Predictions of a model fitted to DFT for known or invented materials (not simulated directly).

| Crystal | Space group | Case | Theory | E_vac − E_VBM [eV] |
|---|---|---|---|---|
| La4SnC3O10 | No. 60 | (111) slab | ML-r2SCAN | 4.66 |